Neural-network predictions for known or invented materials (not first-principles results).

Compound; Symmetry; Method; Bulk modulus [GPa]
LuV3OF12; P-43n; ML-r2SCAN+U+rVV10; 45.7